Properties of Br$_{4}$Ir$_{2}$O$_{8}$Pb$_{4}$Si
ML-estimated index of refraction: 2.28
Properties of Ba$_{2}$Zn$_{3}$Ir (space group No. 194)
ML-estimated electrical resistivity ρ: 120 microhm-centimetres
Properties of La2.97Y0.03GaVS7 (P63)
ML-estimated band gap: 1.8 electronvolts
Properties of Y2SeF4
ML-estimated melting point: 1600 kelvin